Formula; Space group; Method; Result
Y2BiInO7; P-1; ML-r2SCAN+U; electronic permittivity 4.68
C₉Ta₈Y₁₀Zr₃; I4mm; ML-r2SCAN; mean linear thermal expansion at 300 K 6.1 ppm/K